# Machine-learning estimates (not first-principles results)

[ML-RPBE] Ir2SnTb2 (101) in P4/mmm, tetragonal: adsorption energy of CH3 by RPBE = 0.5 eV
[ML-r2SCAN] O6Pu2W (011) in P21/c, monoclinic: adsorption energy of H by r2SCAN = -0.2 eV
[an ML model of the study of adsorption in HSE06+D4 (starting from r2SCAN's structures)] LaAl4Si3 in Cmcm, (100) surface: adsorption energy of O by HSE06+D4 = -1.8 eV
[an ML model of the study of adsorption in HSE06 (starting from r2SCAN's structures)] BiSc2Si (001) in I41/amd, tetragonal: adsorption energy of CO by HSE06 = -0.7 eV
[ML-RPBE] BaPb2 in Pnma, (210) surface: adsorption energy of N by RPBE = 1.1 eV
[ML-RPBE] Ge3Nb3Ti2 (0001) in P63/mcm, hexagonal: adsorption energy of CO by RPBE = -2.2 eV
[ML-RPBE] CoTh3 (110) in P42/n, tetragonal: adsorption energy of H by RPBE = -0.7 eV
[ML-r2SCAN] Al2Au2Ru3 (001) in I4/mmm, tetragonal: adsorption energy of CO by r2SCAN = -0.5 eV
[an ML model of the study of adsorption in HSE06+D4 (starting from r2SCAN+rVV10's structures)] Ag2Ru9Y (01-11) in R-3m, rhombohedral: adsorption energy of O by HSE06+D4 = -1.1 eV
[an ML model of the study of adsorption in HSE06 (starting from r2SCAN's structures)] ScRh2 in P2/m, (111) surface: adsorption energy of H by HSE06 = -1.0 eV
[ML-r2SCAN] Ba2CaO15Sr12 (12-1) in P-1, triclinic: adsorption energy of CO by r2SCAN = -0.9 eV
[an ML model of the study of adsorption in HSE06 (starting from r2SCAN's structures)] FeCo7Ag8Sb9 in Cm, (021) surface: adsorption energy of H by HSE06 = -0.4 eV